crystal  space group  case  method  remark  charge-state transition level (0/-1) referenced to the VBM [eV]
YScO2(O2)  P2/m  Cl on the O site  ML-r²SCAN with HSE06 band edges  further charges may be stable  2.4